Surrogate-model predictions

crystal  method  remark  work of separation [J/m^2]
CoSi (100) on a LiPd (10-10) substrate  ML-estimated r2SCAN+rVV10  -  3.1
YCu5 (0001) on a ThP (100) substrate  ML-estimated r2SCAN+rVV10  -  2.2
Ta5B6 (111) on a CoAl (100) substrate  ML-estimated r2SCAN+rVV10  -  5.5
P42/mnm RuO2(110) on P-4m2 InGaSb2(001) [zincblende (100)]  ML-estimated r2SCAN+rVV10  this method failed a lab check: work of separation  1.6